Neural-network predictions for known or invented materials:

At the ML-r2SCAN meta-GGA level, a film of crystalline VC on a-ZrO2, interfacial oxygen 4.5 nm⁻² (remark: a learned potential made the glass; this method failed a lab check) shows an effective work function of 3.9 eV.
According to ML-r2SCAN meta-GGA, Gd2Pd2Cd [P4/mbm] has a bulk modulus B0 of 85 GPa.
At the ML-r2SCAN meta-GGA level, a (151)-oriented surface of Ca3CdO4 [Cmmm] shows a r²SCAN ΔE_ads(F) of 0.8 eV.
According to ML-r2SCAN meta-GGA, C13H15NOS2 [P21] has a shear modulus μ of 4.3 GPa.
At the ML-r2SCAN with HSE06 band edges level, the point defect Vac_La in La3ThO6I [P-1] (remark: further charges may be stable) shows a (+1/0) donor level above the valence band of 0.7 eV.
According to ML-r2SCAN+rVV10 with HSE06 band edges, R-3c ZnCO3(10-14) on P21/c TaON(100), fit 2 has a valence band offset ΔEv (positive if lower in TaON) of -0.9 eV.
According to ML-r2SCAN with HSE06 band edges, the point defect O_Te in Zn2Te2AsP3 [C2] (at the allowed chemical potentials that minimize its formation energy) (remark: further charges may be stable) has a formation energy ΔEf with the Fermi level at the center of the bandgap of 1.5 eV.
At the ML model of the study of adsorption in HSE06+D4 (starting from r2SCAN's structures) level, the (01-1) surface of GeAs6W2O18 [P-1] shows a ΔE_ads(OH) at the HSE06-D4 level of 1.5 eV.